Calculated results with some random noise added

Task: estimate the approximate DFT-HSE06 result for substitutional N on the O site paired with substitutional Ti on the Zr site in monoclinic zirconium(IV) oxide [P21/c].
Answer: association energy for N_O (q = -1) + Ti_Zr (q = 0) → (N_O–Ti_Zr) (q = -1) (> 0 is attractive) 0.15 eV